Machine-learning estimates, not calculations

Q: What does ML-DFT-HSE06 give for the Lu_Hf–Mg_Hf pair in monoclinic hafnium oxide (remark: shallow levels aren't counted)?
A: The (+2/+1) level relative to the valence band maximum is 0.17 eV.